According to ML-PBEsol, RuRh₄₇Sn₁₆ (space group Cm, No. 8) has an energy of formation of -0.25 eV/atom.
According to ML-HSE06, LiSi3BO8 (space group P-1) has an estimated band gap of 7.65 eV.
At the ML-r2SCAN level, Eu₃MoO₆(ScO₃) (space group P6₃, No. 173) shows a bulk modulus of 133 GPa.
According to ML-r2SCAN+rVV10, BTiO₅ (space group Pmm2, No. 25) has an energy of formation of -2.22 eV/atom.
According to ML-HSE06, Zn2Al4Ge5O18 (space group Cccm) has an estimated band gap of 5.09 eV.
At the ML-r2SCAN level, MnZn₆Ge (space group P4/mmm, No. 123) shows a shear modulus of 33.1 GPa.
At the ML-r2SCAN level, the (112̄2) surface plane of Nd₂Re₃Ga₆ (space group P31m, No. 157) shows a work function of 3.84 eV.
At the ML-r2SCAN+U, with HSE06's ε∞ level, CrWO₄ (space group P2₁/c, No. 14) shows a static permittivity of 22.5.
According to ML-r2SCAN on a learned potential's paths, interstitial Mg (Mgᵢ) diffusion in magnesium zirconate (MgZrO₃) (space group R3c, No. 161) (ion charge: 2, path: the easiest) has a migration barrier of 2.14 eV.
At the ML-r2SCAN+rVV10 level, hexagonal BN (0001) covered by P-AuBr (001) (remark: this method failed a lab check) shows a work of separation of 0.25 J/m².
At the ML-r2SCAN and HSE06 level, Ba₂CoS₂F₂ (space group P4̄m2, No. 115) shows a static permittivity of 10.6.
At the ML-r2SCAN with HSE06 band edges level, Nb on Zr's site in SrZr(PO4)2 (space group P-1) (remark: further charges may be stable) shows a transition level above valence band (0/-1) of 4.71 eV.